Formula, Space group, Theory, Predicted smallest same-k valence-to-conduction gap with SOC [eV]
SnNa₄Te₂Se₂, "Pnma, orthorhombic", ML-r2SCAN+rVV10, 1.6
Be₃Rb₂O₄, "Ibam, orthorhombic", ML-HSE06 hybrid DFT, 5.7